monoclinic Zn$_{7}$Ag$_{3}$ (C2/m) by ML-DFT-r2SCAN -> E$_{coh}$ 1.8 eV/atom
trigonal BaCoCr$_{2}$O$_{8}$ (P$\bar{3}$) by ML-r²SCAN+U shifted to the HSE06 gap -> threshold energy for direct absorption of 1 per micrometer 2.9 eV
orthorhombic arsenic dioxide (AsO$_{2}$) (Pmma) by ML-DFT-HSE06 -> volume per atom 15 Å³ per atom
BaScGe2Al2 (Pm) by ML-DFT-r2SCAN -> elastic modulus c$_{33}$ 103 GPa
orthorhombic Nb$_{16}$AlGa$_{3}$Te$_{15}$Se$_{5}$ (Cmcm) by ML-DFT-r2SCAN -> smallest principal plasma frequency 0.6 eV
orthorhombic SrZr$_{3}$ (Imm2) by ML-DFT-r2SCAN -> maximum plasma frequency 2.6 eV
MnHfZr4N5 (P21/m) by ML-DFT-r2SCAN -> energetic preference for ferromagnetism over the lowest-lying alternative ordering -64 meV per magnetic atom
tetragonal SrLi$_{6}$Sb$_{2}$ (P4/mmm) by ML-DFT-r2SCAN -> Young's modulus 46 GPa
ZnNbRu2 (Fm-3m) by ML-DFT-r2SCAN -> interband contribution to ε$_{2}$ at 1.5 eV 17
orthorhombic Ru$_{3}$PdAl$_{4}$ (Pmmm) by ML-DFT-r2SCAN -> visible light transmittance of a 10 nm film 33 %
orthorhombic Mg$_{15}$GeTe$_{8}$S$_{8}$ (Fmm2) by ML-r²SCANh -> density 3.1 g/cm³
monoclinic LiTl$_{3}$Cu$_{4}$S$_{2}$O$_{12}$ (C2/m) by ML-DFT-r2SCAN -> compressional wave velocity 3.2 km/s
monoclinic Mg(VO)$_{2}$(AsO$_{4}$)$_{2}$ (P2$_{1}$/c) by ML-r²SCAN+U -> frequency of the highest phonon mode 1022 1/cm
Sc2Cu4Si3Al (P-4m2) by ML-DFT-r2SCAN -> elastic modulus c$_{44}$ 78 GPa
hexagonal hafnia (HfO$_{2}$) (P6$_{2}$22), (10$\bar{1}$0) slab, from the bulk band edges by ML-DFT-HSE06 -> electron affinity χ 1.4 eV
Ag3MoBrO7 (P21) by ML-r²SCAN+rVV10 -> energy separation to the next conduction band 0.1 eV